Approximate values from a learned model for possibly hypothetical materials

- KCuSe2 (potassium copper selenide) (space group R-3m, No. 166): ML-r²SCAN Drude plasma energy ħΩ_p 2.27 eV
- BaRhPb intermetallic (space group Pnma, No. 62): ML-r2SCAN, from the Fermi surface directionally averaged Drude plasma energy 2.88 eV
- Ca3Au11Si4 (calcium gold silicide) (space group P6_3/mmc, No. 194): ML-r²SCAN Drude plasma energy ħΩ_p 3.81 eV
- TiNb2Zn8W intermetallic (space group P321, No. 150): ML-r²SCAN Drude plasma energy ħΩ_p 2.80 eV
- Y6Ir5Au (space group Cmmm): ML-r²SCAN Drude plasma energy ħΩ_p 4.48 eV
- Sr8PdGe2 (strontium palladium germanide) (space group C2/m, No. 12): ML-r²SCAN Drude plasma energy ħΩ_p 1.47 eV
- Nb22Cr6B6Ru17Se3 (space group P3m1, No. 156): ML-r²SCAN Drude plasma energy ħΩ_p 2.00 eV
- Cr32Ni3Al (space group Pmma): ML-r²SCAN Drude plasma energy ħΩ_p 1.81 eV
- Zr8Ti9Hg4 intermetallic (space group Pmmn, No. 59): an ML model of the bands' velocities (r2SCAN, with PBEsol's spin-orbit correction) r2SCAN plasma frequency 1.88 eV
- ordered Ba0.875Ca0.125 (space group Fm-3m, No. 225): ML-r²SCAN Drude plasma energy ħΩ_p 1.62 eV
- Sr2Ru2GaSi (space group P4mm): ML-r²SCAN Drude plasma energy ħΩ_p 2.53 eV
- ScAg3 intermetallic (space group Pmmn, No. 59): ML-r²SCAN Drude plasma energy ħΩ_p 4.40 eV